Here we consider UGe2S3, which has an ML-estimated volume per atom of 20.3 Å³ per atom.
Here we consider UCRh, which has an ML-estimated volume per atom of 14.70 Å³ per atom.